formula & theory & remark & predicted Eg (Tauc) [eV] \\
\hline
amorphous Zr89Fe11 oxynitride with 35% N & ML-r2SCAN with HSE06's shift & a learned potential made the glass; this method failed a lab check & 3.2 \\
amorphous Zr52Ti41La7 oxide & ML-r2SCAN with HSE06's shift & a learned potential made the glass; this method failed a lab check & 4.3 \\
amorphous As50In2Se48 & ML-r2SCAN with HSE06's shift & a learned potential made the glass; this method failed a lab check & 1.4 \\
amorphous Hf0.63Zr0.18Ta0.13Si0.06O2.06 & ML-r2SCAN with HSE06's shift & a learned potential made the glass; this method failed a lab check & 5.1 \\